Rough figures, taken from calculations and perturbed at random

approximate HSE06 gives interstitial N in monoclinic HfO2 [P21/c] (remark: N_i can rearrange into a lower defect) a (+3/+2) level measured from the valence band maximum of 0.68 eV.
approximate HSE06 predicts that F on O's site next to Ti on Al's site in alpha-Al2O3 [R-3c] has a reaction energy gain for F_O(+1) + Ti_Al(0) → F_O–Ti_Al(+1) of 0.02 eV.